None of the values below was calculated or measured; each is a machine-learned estimate of what the named method would yield. Some random noise has been added.

Estimated segregation energy per atom (most stable interface position minus a position inside the semiconductor) for the Li_i defect at the Si(001) face beneath a layer of a-SnO2 (remark: an idealized interface; a learned potential made the glass) (ML-predicted r2SCAN): -2.4 eV.
System: Co(0001) on rhombohedral oxyfluoride-structured YOF(0001) with N impurities at 8.1e14 cm⁻² between them (remark: not checked against measurements); functional: ML-predicted r2SCAN; film-substrate work of separation (including relaxation, with the impurity remaining on the surface where it is more stable): about 0.37 J m-2.
Note that the ML-predicted r2SCAN segregation energy for the Nb3Ge/Si(001) heterointerface hosting F at an interstitial site (remark: an idealized interface) is -1.34 eV.
In the case of the Pd(001)/delafossite-structured PdCoO2(01-12) interface with 5.8 atoms of S per square nanometre (remark: this method has passed no lab check, and failed one on pairs that react), the relaxed work of separation (impurity left on the energetically preferred surface) from ML-predicted r2SCAN+rVV10 is about 1.07 J m-2.
With the ML-predicted HSE06 functional, the binding energy E_b (neutral pair from neutral constituents, energy cost of separating the pair) for P on Zr's site next to interstitial Zr in monoclinic ZrO2 (P21/c) works out to 3.87 eV.
In the ML-predicted HSE06 description of a pair of adjacent defects in 1L WSe2 comprising the Ca-on-W substitution and an added N atom on top of the layer, the association energy (energy released on pairing, with all species neutral) is 0.7 eV.
Entry for a Cd substitutional adjacent to S at an interstitial site in silicon-I: ML-predicted HSE06 binding energy E_b (energy cost of separating the pair) for neutral pair from neutral constituents = 1.37 eV.
Within the ML-predicted HSE06 approximation, the binding energy (positive if they attract) (between neutral defects) for a Mo_C-N_C pair in cubic diamond (carbon) takes the value 4.6 eV.
Based on ML-predicted HSE06, the total association energy (energy released when the vacancy and all dopants come together, all species neutral) for a cluster of two Zn and one C substituted next to a vacancy in Si is estimated at 3.6 eV.
Question: For the Nᵢ-Ag_Ga associate in CuAu-I ordered InGaAs₂ (P4̄m2, ordered alloy phase), what is the E_bind for neutral defects (positive means attraction) in ML-predicted HSE06? Answer: 0.9 eV.
In this work, the binding energy E_b for neutral pair from neutral constituents (energy released on pairing) for Zn on the Ti site next to Ba on the Sr site in antiferrodistortive SrTiO₃ at the ML-predicted HSE06 level is about 0.5 eV.
